Estimated by a model fitted to DFT

Compound	Functional	Work of separation [J m-2]
Bi$_4$Se$_3$(0001) [R-3m] covered by TaS$_2$(0001) [P6$_3$/mmc]	estimated r²SCAN+rVV10	0.45